Estimates, from a fitted model

Columns: ML-estimated volume per atom [Å³/atom]; ML-estimated bulk modulus [GPa]; ML-estimated highest phonon frequency [cm⁻¹]; ML-estimated Debye temperature θ_D [K]; ML-estimated heat conductivity [W/(m K)]
Br4SeN4 (#14), 25 9.9 1188 130 1.14
Tl4Zr3Se15, 27 29.3 272 170 0.73
Ag2Te4Tl, 29 34.4 165 130 4.38
MnSBr2OCl2, 27 12.4 808 150 1.10
ErKS2O8, 13.5 45.0 1217 350 2.26
Sr3Ga2P4, 25 53 349 310 2.23
Tl3CdF5, 19.4 30.1 359 160 0.76
EuAlH8C4Cl4, 15.1 13.3 2714 220 1.70
LaRbP4O12 (#4), 14.3 51 1227 390 2.02
NaIF4, 15.8 22.8 539 210 0.90
DyCe2, 33 25.1 160 140 8.0
AgBa2Ge3, 28 48.1 223 230 1.09
MgH8S4F2, 13.9 15.0 2852 270 1.60
Fe0.9Ge13Pd0.1 (#12), 19.0 79 267 330 13.8
ZnSrTe2O7, 13.5 91 787 350 1.95
O7H7I5P, 17.7 15.4 2875 170 1.23